These calculated values have been blurred a little, so none is exact.

Approximate HSE06 + spin-orbit coupling | Si-site P at the junction of amorphous Pt0.50Si0.50 with Si (sample no. 2, layer 1, site no. 1, local environment: 2 Pt, 2 Si) | change in electron Schottky barrier height | about -0.09 eV
For the Au–vacancy pair moving on the Pt sublattice in platinum (Pt), approximate r²SCAN gives the formation energy ΔEf per vacancy as 0.85 eV.
Applied to Ti interstitial migration in rhombohedral lithium metatantalate (R3c, +4 charge state), approximate HSE gives the migration barrier in all three dimensions as 3.8 eV.
In approximate PBE0, the (+6/+4) level relative to the valence band maximum associated with a C substitutional on O in cubic diindium trioxide (remark: C_O(+6) may not be converged; the host may rearrange around C_O(+4)) is 1.68 eV.
Going by approximate r²SCAN+rVV10 with HSE06 band edges, the n-type Schottky barrier for a full-Heusler Co2FeAl (110) contact to rhombohedral Ba3As2O8 (01-12) (remark: this method failed a lab check: a barrier's change between two metals on one substrate) should be about 2.16 eV.
At the approximate r²SCAN+rVV10 with HSE06 band edges level, the hole barrier from SrFI into BiOCl for BiOCl on SrFI (remark: this method failed a lab check: barrier for holes) is about 0.7 eV.
For a defect pair of a Si substitutional on Hf and a Sr substitutional on Hf in m-hafnium(IV) oxide (remark: the host may rearrange around Si_Hf–Sr_Hf(0)), the approximate HSE (0/-2) level relative to the valence band maximum is 1.61 eV.
What does approximate r²SCAN give for the partition energy ΔE_part (Si0.5Ge0.5 − Ge) of C in place of Ge or Si at the interface of Si0.5Ge0.5 on Ge(001) (1.55×10¹⁴ per cm²) (remark: the alloy is an ordered stand-in)? about -0.26 eV.
As for a defect pair of a B substitutional on Si and a vacancy on the O sublattice in hafnium(IV) silicate (HfSiO4) (I4_1/amd), the Eb (neutral pair from neutral constituents, positive = bound) with approximate HSE comes out at about 4.1 eV.
Here the segregation free energy at grain boundaries (ΔF_seg) for the Co impurity in W at T = 900 K is given by approximate r²SCAN as -1.35 eV.
Based on approximate r²SCAN (VASP, relaxed, k points: 4, spin orbit: False), the impurity segregation energy from the bulk for Sb for Si in plane 4 (site 3, with 4 Si as neighbours) at a contact of amorphous Ti0.50Si0.50 on Si, sample 7 is estimated at -0.4 eV.
Next is the trigonal SiO2 (01-11)/monoclinic TiS3 (001) heterointerface, where approximate r²SCAN+rVV10 with HSE06 band edges puts the hole barrier from SiO2 into TiS3 at about -2.47 eV.
According to approximate r²SCAN+rVV10, the work of separation W_sep for an orthorhombic Ni2Si (101)/hexagonal InN (10-10) junction (remark: this method failed a lab check: work of separation) equals about 2.1 J/m^2.
Result for the orthorhombic ZnSb (010)/rhombohedral RbTbS2 (10-14) heterointerface (remark: 4f levels left out), approximate r²SCAN+rVV10 with HSE06 band edges level, electron barrier from RbTbS2 into ZnSb: -1.0 eV.
At the approximate r²SCAN+rVV10 with HSE06 band edges level, the hole barrier from BiI3 into phosphorene for a bilayer with phosphorene on top of BiI3 (remark: this method failed a lab check: barrier for holes) is about -1.39 eV.
Next is a largely disordered W3Ba electrode on a-Al2O3, with 7 O/nm² at the interface (remark: a learned potential made the glass), where approximate r²SCAN puts the unrelaxed work of separation at 2.4 J/m^2.
The approximate HSE06 + spin-orbit coupling number for the impurity segregation energy from the bulk of P for Si in plane 3 (site 1, with 4 Si as neighbours) at a contact of amorphous Pt0.50Si0.50 on Si, sample 3 is -1.0 eV.
